FrLiAl3PbF15 (C2/c) by ML-HSE06 → predicted lowest direct bandgap including spin-orbit interaction 5.38 eV
Y4MgPd3 (Pmmm) by ML-r²SCAN → Im ε_inter at ħω = 0.75 eV 39.4